Estimates only: a machine-learned model predicted what each named method would give, and no value below is a calculation or measurement. Some random noise has been added.

For the first-neighbour pair formed by Br on the O sublattice and Ca at a site normally held by Be in wurtzite BeO (remark: all defects neutral), we find the estimated HSE06 defect-pair binding energy to be about 0.3 eV.
Method: estimated r2SCAN+rVV10; property: film-substrate work of separation (including relaxation, with the impurity remaining on the surface where it is more stable); structure: the Sn(100)/GaN(10-10) (wurtzite structure) interface after the addition of an amount of F equivalent to 0.92 ML (remark: this method failed its lab check); value: 1.55 J/m2.
Density functional theory with estimated r2SCAN+rVV10 puts the interfacial work of separation for a layer of Cu(111) on a substrate of ZrO2(101) (tetragonal zirconia structure) with F at a coverage of 0.17 ML sandwiched between them (remark: this method failed a lab check: a work of adhesion's change between two substrates) at about 1.05 J/m2.
This section concerns Si containing one Cr atom in place of a host Si atom and N at an interstitial site as nearest neighbours, whose pair binding energy (energy of the isolated neutral defects minus that of the neutral pair) in estimated HSE06 is 2.24 eV.
The estimated r2SCAN interfacial work of separation (both surfaces relaxed, impurity retained by the one that binds it more strongly) for a layer of Ag(001) on a substrate of Al-ended Ti2AlC(0001) (211 MAX structure) with Zr at a dose of 1.0e15 cm^-2 sandwiched between them (remark: not checked against measurements) is about 2.7 J/m2.
The estimated HSE06 result for the pair binding energy (neutral charge states, negative if unbound) of a single O interstitial directly beside substitutional Br on the C site in diamond is 4.0 eV.
